These calculated values have been blurred a little, so none is exact

4H-SiC, nearest-neighbor Ga_{Si}–Cl_{C} pair by approximate HSE06 -> E_bind for Cl_{C}^{-} + Ga_{Si}^{-} ⇌ (Cl_{C}–Ga_{Si})^{2-} (positive means attraction) 0.52 eV
monoclinic HfO2, nearest-neighbor Nb_{Hf}–In_{Hf} pair by approximate HSE06 -> E_bind for In_{Hf}^{-} + Nb_{Hf}^{-} ⇌ (In_{Hf}–Nb_{Hf})^{2-} (positive means attraction) -0.65 eV
wurtzite GaN (P63mc, No. 186), nearest-neighbor N_{i}–B_{Ga} pair by approximate HSE06 -> E_bind for neutral pair from neutral constituents (positive means attraction) 1.69 eV